# Approximate values from a learned model for real and hypothetical materials

We ran ML-r²SCAN+rVV10 with HSE06 band edges on a film of CdS(10-10) (P63mc) on MgTe2(100) (Pa-3) and found that its VBO (CdS relative to MgTe2) is -1.0 eV.
We ran ML-DFT-r2SCAN on Ba3GaN3HF (No. 9) and found that its estimated electronic band gap is 2.0 eV.
We ran ML-r²SCAN+rVV10 on palladium cesium selenide (PdCs6Se2) (No. 148) and found that its estimated electronic band gap is 1.0 eV.
When Sn(100) on Sb2O3(100) (valentinite structure) is calculated with ML-r²SCAN+rVV10 with HSE06 band edges, the electron Schottky barrier is 1.3 eV.
We ran ML-r²SCAN+rVV10 on the Cd(0001)/Ca-terminated CaZrO3(010) (orthorhombic perovskite structure) interface (remark: this method failed a lab check) and found that its work of separation is 0.7 J m-2.
When a single strontium impurity atom in face-centered tetragonal In is calculated with ML-DFT-r2SCAN, the E_sol relative to the pure solute element is -1.4 eV.
We ran ML-DFT-r2SCAN on Na2Al2Si3O10 (No. 43) and found that its optical dielectric constant is 2.3.
When MgHgSi2As4 (No. 82) is calculated with ML-DFT-r2SCAN (remark: without LO-TO splitting), the highest Γ-point phonon frequency is 394 cm-1.
When the (010) facet of copper cobalt germanide (Cu2CoGe) (No. 31) is calculated with ML-RPBE, the OOH adsorption energy (RPBE) is 3.6 eV.
When thallium scandium titanium telluride (Tl2ScTiTe4) (No. 10) is calculated with ML-DFT-r2SCAN, the E_form is -0.9 eV per atom.
We ran ML-r²SCAN+rVV10 with HSE06 band edges on S on Zn's site in CdZn3S4 (P-4m2) (remark: further charges may be stable) and found that its (0/-) defect level above the top of the valence band is 1.8 eV.
When Pmn21 Te2SO7(110) on C2/m Ga2O3(100) is calculated with ML-r²SCAN+rVV10 with HSE06 band edges, the VBO (Te2SO7 relative to Ga2O3) is -0.1 eV.
We ran ML-DFT-r2SCAN on a crystalline MoTiC2 gate on amorphous HfSiO4, with 7 interfacial O atoms per nm² (remark: a learned potential made the glass) and found that its unrelaxed work of adhesion is 1.6 J m-2.
When the HfSi2(010) (Cmcm)/B6O(01-12) (R-3m) interface is calculated with ML-r²SCAN+rVV10 (remark: this method failed a lab check), the work of separation is 3.6 J m-2.
We ran ML-HSE06 + SOC on the InxAl1−xP (x = 0.75)–MgSe heterointerface grown on InP(001) (remark: this method failed a lab check) and found that its CBO (MgSe relative to In0.75Al0.25P) is 0.4 eV.
We ran ML-DFT-r2SCAN on Ta2In5B2F14 (Cm) and found that its E_form is -2.5 eV per atom.
When the NiAl(110)–HfS2 monolayer interface is calculated with ML-r²SCAN+rVV10, the rigid work of separation is 0.6 J m-2.
When HZr2Sb (No. 194) is calculated with ML-DFT-r2SCAN, the estimated electronic band gap is 0.0 eV.
We ran ML-r²SCAN+rVV10 on Pnma CaTiO3(001) on R32 Ga7Te10(01-12) (remark: this method failed a lab check) and found that its work of separation is 0.6 J m-2.
When Co2TiO4 (P4322) is calculated with ML-r²SCAN+U (remark: without LO-TO splitting), the highest Γ-point phonon frequency is 696 cm-1.
When Rh in Mo at 800 K is calculated with ML-DFT-r2SCAN, the free energy change per solute atom on segregation from the bulk to grain boundaries is -1.2 eV.
We ran ML-r²SCAN+rVV10 on a neutral Te vacancy defect in CuBe2ClTe4 (No. 121) (Te-rich) and found that its formation enthalpy is 1.4 eV.
When interstitial O in LaScO2Te (No. 63) is calculated with an ML model of the study of a defect (r²SCAN, against HSE06's band edges) (remark: further charges may be stable), the defect formation energy at mid-gap under the most favorable growth conditions is 1.2 eV.
When titanium manganese carbide (Ti15MnC8) (No. 160) is calculated with ML-DFT-r2SCAN, the modulus of elasticity in shear is 65 GPa.
We ran ML-DFT-r2SCAN on the (103) facet of yttrium vanadium germanide (YVGe) (No. 129) and found that its surface energy σ is 1.6 J m-2.
We ran ML-r²SCAN+rVV10 on Y7Al9InSb14P3 (No. 25) and found that its mean linear CTE at 300 K is 8 ppm/K.
We ran ML-DFT-r2SCAN on La2PtGe (Amm2) and found that its ωp is 2.4 eV.
When a neutral Zn vacancy in Nb4PtZn2 (P6222) (Zn-rich) is calculated with ML-DFT-r2SCAN, the formation enthalpy is 2.5 eV.
We ran ML-r²SCAN+rVV10 with HSE06 band edges on Fd-3m MgCu2(111) on Fd-3m Ge(110) (remark: this method failed a lab check) and found that its electron Schottky barrier is 0.6 eV.
We ran ML-HSE06 + SOC on GaAs0.8125P0.1875/In0.0625Al0.75Ga0.1875As on Al0.9375Ga0.0625As(001) (remark: this method failed a lab check) and found that its CBO (In0.0625Al0.75Ga0.1875As relative to GaAs0.8125P0.1875) is 0.1 eV.
When strontium magnesium zinc sulfide (SrMg3Zn12S16) (No. 217) is calculated with ML-evGW0, the estimated electronic band gap is 4.1 eV.